Estimates, from a fitted model

Columns: ML-estimated band-gap energy [eV]; ML-estimated volume per atom V₀ [Å^3]; ML-estimated formation enthalpy [eV/atom]; ML-estimated incompressibility [GPa]; ML-estimated θ_D [K]
Tl9Sb9PbS19 = 1.59 26.7 -0.34 20.3 153
In2Cu0.2Ag0.8S3.5 = 1.63 23.1 -0.61 57 225
Ba1.78Mg0.22PbO4 = 1.74 16.70 -2.27 98 298
NbIrPb = 0.85 20.3 -0.28 158 250
Sr1.9Ba0.1SiSe4 = 2.98 27.9 -1.62 35.0 213
CdCo2Se4 = 0.63 19.77 -0.43 86 254
FeTb0.4Sc1.6S4 [Fd-3m] = 1.36 20.7 -1.69 82 341
In0.1Ga1.9HgSe4 = 1.91 25.4 -0.61 40.0 204
AlTeO4 = 3.71 11.18 -2.11 124 545
Cu0.92Mn0.08MoO4 = 2.00 11.94 -1.64 105 379
B4N = 2.92 7.24 -0.45 213 1400
Sc0.04TeGaBi0.96O6 = 3.54 12.67 -1.57 148 404
Al3AgS5 = 3.50 21.2 -1.16 49.3 310
Ca0.9Fe0.1S = 2.77 22.9 -2.24 63 405
CaAl2Se2S2 = 4.18 23.5 -1.55 42.2 303
MnAs0.5P0.5Se3 = 1.90 24.0 -0.43 32.2 193
Rb3Cr2SiS11 = 1.61 25.8 -0.90 18.6 211
HfSe1.58S0.42 = 1.34 24.3 -1.55 37.0 198
orthorhombic Ag2SiSe2.24S0.76 [Imm2] = 1.98 23.2 -0.37 47.9 182
BaRbCBrO3 = 5.69 21.0 -2.34 33.5 223
Ca3Ag2Ge2Se8 = 1.95 24.9 -1.06 45.2 221
Cs3Ag9(PS4)4 = 2.72 24.0 -0.55 32.0 187
As0.95CdKS3Zr0.05 = 2.43 26.0 -0.78 22.0 201
GdMnPSe = 1.02 22.3 -1.40 59 245